monoclinic Mg2Ti(CN2)N2 (C2/c, no. 15) by ML-r²SCAN+rVV10 shifted to the HSE06 gap -> optical birefringence (λ → ∞) 0.56
triclinic C2H6NF2 (P-1, no. 2) by ML-r²SCAN+rVV10 shifted to the HSE06 gap -> optical birefringence (λ → ∞) 0.034
CaLi6F12 (P1) by ML-r²SCAN shifted to the HSE06 gap -> optical birefringence (λ → ∞) 0.41
BiSc(PO4)2 (P-3m1) by ML-r²SCAN shifted to the HSE06 gap -> optical birefringence (λ → ∞) 0.043
Sc7CBr12 (R3) by ML-r²SCAN+rVV10 shifted to the HSE06 gap -> optical birefringence (λ → ∞) 0.41
monoclinic BaMg2Fe12As2O28 (C2/m, no. 12) by ML-r²SCAN+U shifted to the HSE06 gap -> optical birefringence (λ → ∞) 0.214
BaH2Se2O8 (P21/c) by ML-r²SCAN shifted to the HSE06 gap -> optical birefringence (λ → ∞) 0.030
orthorhombic Ac2NI2Cl (Ibam, no. 72) by ML-r²SCAN+rVV10 shifted to the HSE06 gap -> optical birefringence (λ → ∞) 0.037
NaRbHgF6 (P3m1) by ML-r²SCAN shifted to the HSE06 gap -> optical birefringence (λ → ∞) 0.078
monoclinic Ba2CaAg2FeF14 (C2/c, no. 15) by ML-r²SCAN shifted to the HSE06 gap -> optical birefringence (λ → ∞) 0.28
SrVF6 (P-1) by ML-r²SCAN+U+rVV10 shifted to the HSE06 gap -> optical birefringence (λ → ∞) 0.059
orthorhombic C7H6N4O2 (I212121, no. 24) by ML-r²SCAN+rVV10 shifted to the HSE06 gap -> optical birefringence (λ → ∞) 0.44